RhPdTiMg [F-43m] was studied in ML-r²SCAN, where its T_vis of a 10 nm film equals 28.1 %. Within ML-r²SCAN, Ga2W3Ti [C2/m] is found to have a T_vis of a 10 nm film of 18.3 %. EuPt2Ge2 [I4/mmm] was studied in ML-r²SCAN, where its T_vis of a 10 nm film equals 44.0 %. PdHf2As2 [P6_3/mmc] was studied in ML-r²SCAN, where its T_vis of a 10 nm film equals 24.7 %.